Approximate values from a learned model (not simulated directly):

[ML-r2SCAN] Li2AcAlO4 (I-42m, #121): G = 58 GPa
[ML-r2SCAN] interface between Bi and ZnS(001): energy per unit interface area = 0.77 J/m²
[ML-HSE06] CoWSeO6 (P21212): estimated bandgap = 4.05 eV
[ML-r2SCAN] Ag2Zr(BO3)2 (C2/m, #12): effective mass of holes = 2.27 m0
[ML-r2SCAN+rVV10] Tb(HSO3)(SO3)·2H2O (P212121, #19): effective mass of holes = 9.3 m0
[ML-DD-r2SCANH with spin-orbit coupling] C13H19NO7 (P21, #4): estimated bandgap = 7.65 eV
[an ML model of an optimally tuned hybrid with spin-orbit coupling] Ba2Y2S5 (P-1, #2): estimated bandgap = 3.46 eV
[an ML model of the study of a defect (r2SCAN, against HSE06's band edges, with one trapped carrier's self-interaction removed)] Ba2Nb2O7 (C2/m), La on Ba's site (remark: further charges may be stable): ΔEf of the defect at midgap under optimal growth conditions for its formation = -0.98 eV